Estimates for ideal, clean interfaces

Task: estimate the estimated r2SCAN+rVV10 result for CoAl (111) deposited on Th₃N₄ (011̄5) (remark: this method failed a lab check: work of separation).
Answer: work of separation 2.83 J/m²

Q: What does estimated r2SCAN+rVV10 give for LaRh (010) deposited on Sn (100)?
A: The work of separation is 1.7 J/m².

Task: estimate the estimated r2SCAN+rVV10 result for Ta₅Si₃ (101) deposited on monoclinic MoO₂ (101̄).
Answer: work of separation 2.85 J/m²

Q: What does estimated r2SCAN+rVV10 give for AuZn (100) deposited on FePt (001)?
A: The work of separation is 4.06 J/m².

Task: estimate the estimated r2SCAN+rVV10 result for PaIr₃ (111) deposited on WC (101̄1).
Answer: work of separation 4.36 J/m²

Task: estimate the estimated r2SCAN+rVV10 result for Nb₃Si (100) deposited on RbAlF₄ (001) (remark: this method failed a lab check: work of separation).
Answer: work of separation 0.52 J/m²

Task: estimate the estimated r2SCAN+rVV10 result for AlSb (110) deposited on As₂Se₃ (010).
Answer: work of separation 0.46 J/m²

Task: estimate the estimated r2SCAN+rVV10 result for Be(0001) on MgB2(10−11) (aluminium diboride structure) (remark: this method has passed no lab check, and failed one on pairs that react).
Answer: work of separation 2.6 J/m²

Task: estimate the estimated r2SCAN+rVV10 result for the interface between CuZn (110) and NbN (001) (remark: this method has passed no lab check, and failed one on pairs that react).
Answer: work of separation 1.81 J/m²

Q: What does estimated r2SCAN+rVV10 give for Ti₅Si₄ (001) deposited on Li (100)?
A: The work of separation is 1.97 J/m².

Task: estimate the estimated r2SCAN+rVV10 result for Re (0001) deposited on BaAgSb (112̄0) (remark: this method failed a lab check: work of separation).
Answer: work of separation 2.19 J/m²

Task: estimate the estimated r2SCAN+rVV10 result for P4/nmm SnO(001) on R-3 SbI3(10-11).
Answer: work of separation 0.29 J/m²